{"formula": "Li₁₀Mo₃As₂O₁₁", "sg": "P6₃/mmc, No. 194", "xc": "ML-r2SCAN+rVV10", "total (electronic + ionic) dielectric constant": 10.5}
{"formula": "WSeO6", "sg": "R-3", "xc": "ML-r²SCAN", "total (electronic + ionic) dielectric constant": 64.7}
{"formula": "FrAgCl₂", "sg": "Cmcm, No. 63", "xc": "ML-r2SCAN and r2SCAN+rVV10", "total (electronic + ionic) dielectric constant": 7.3}
{"formula": "Ni₄Ta₂O₉", "sg": "I2₁2₁2₁, No. 24", "xc": "ML-r²SCAN", "total (electronic + ionic) dielectric constant": 13.6}
{"formula": "La₄N₂Te₂Se", "sg": "C2/m, No. 12", "xc": "ML-r²SCAN", "total (electronic + ionic) dielectric constant": 21.1}
{"formula": "Y3Bi3SbAsO12", "sg": "R3m", "xc": "ML-r2SCAN+rVV10", "total (electronic + ionic) dielectric constant": 19.8}
{"formula": "K2Na3CaH6O6", "sg": "P21/m", "xc": "ML-r²SCAN", "total (electronic + ionic) dielectric constant": 8.6}
{"formula": "ordered HgGeAs₀.₅P₁.₅", "sg": "C2, No. 5", "xc": "ML-r2SCANh", "total (electronic + ionic) dielectric constant": 19.0}
{"formula": "Ba(NO₂)₂·H₂O", "sg": "P6₅, No. 170", "xc": "ML-r²SCAN", "total (electronic + ionic) dielectric constant": 6.01}
{"formula": "Si₃As₂S₃", "sg": "Fm3̄m, No. 225", "xc": "ML-r2SCAN and r2SCAN+rVV10", "total (electronic + ionic) dielectric constant": 7.6}
{"formula": "Cr(HCO₂)₃", "sg": "R3̄c, No. 167", "xc": "ML-r2SCAN and r2SCAN+rVV10", "total (electronic + ionic) dielectric constant": 4.42}
{"formula": "Ag₅Fe₃Sb₂O₁₀", "sg": "P1, No. 1", "xc": "ML-r2SCAN+U, with HSE06's ε∞", "total (electronic + ionic) dielectric constant": 14.6}
{"formula": "Al₂Cd₂AsPSe₂", "sg": "Pmn2₁, No. 31", "xc": "ML-r²SCAN", "total (electronic + ionic) dielectric constant": 10.0}
{"formula": "MgV2O6", "sg": "C2/m", "xc": "ML-r²SCAN", "total (electronic + ionic) dielectric constant": 13.8}
{"formula": "Fe₂Ni₆Hg₃TeS₁₀", "sg": "Pmma, No. 51", "xc": "ML-r²SCAN", "total (electronic + ionic) dielectric constant": 16.5}
{"formula": "Pb₇MgHf₈O₂₄", "sg": "P1, No. 1", "xc": "ML-B3LYP", "total (electronic + ionic) dielectric constant": 58.0}
{"formula": "SrTlSbO₅", "sg": "P1̄, No. 2", "xc": "ML-r2SCAN+U and HSE06", "total (electronic + ionic) dielectric constant": 13.6}
{"formula": "MgCdTe2", "sg": "Cm", "xc": "ML-r2SCAN and r2SCAN+rVV10", "total (electronic + ionic) dielectric constant": 8.6}
{"formula": "K3TaTeO7", "sg": "C2/c", "xc": "ML-r²SCAN", "total (electronic + ionic) dielectric constant": 13.1}
{"formula": "ordered NiZr₀.₁₂₅Ti₀.₈₇₅O₃", "sg": "R3, No. 146", "xc": "ML-r2SCANh", "total (electronic + ionic) dielectric constant": 21.4}
{"formula": "SrAsSe₃", "sg": "C2/m, No. 12", "xc": "ML-r2SCAN+rVV10 and PBEsol+U", "total (electronic + ionic) dielectric constant": 12.1}
{"formula": "CuPO4", "sg": "P21/c", "xc": "ML-r²SCAN", "total (electronic + ionic) dielectric constant": 12.4}
{"formula": "ordered Hg₀.₄Zn₀.₆Se₀.₂S₀.₈", "sg": "I4̄m2, No. 119", "xc": "ML-r2SCAN and r2SCAN+rVV10", "total (electronic + ionic) dielectric constant": 13.0}
{"formula": "LiZnVO₄·H₂O", "sg": "Pna2₁, No. 33", "xc": "ML-r²SCAN", "total (electronic + ionic) dielectric constant": 7.1}